Estimates, from a fitted model

# ML-estimated microhardness [GPa]; ML-estimated heat of formation [eV per atom]; ML-estimated bulk modulus B [GPa]
Ca₃B₇Cu = 14.8, -0.35, 108
Cu₈P = 4.65, -0.07, 133
Pd₁.₆₂Mn₀.₃₈Si = 4.91, -0.63, 159
MnSi₁₂ = 9.5, -0.02, 104
CuPt2Au4 = 2.09, -0.04, 198
NaAsS₃ = 0.72, -0.54, 18.4
Tl4SiTe3 = 1.17, -0.25, 24.7
Zn₉BAs₇ = 3.87, -0.23, 67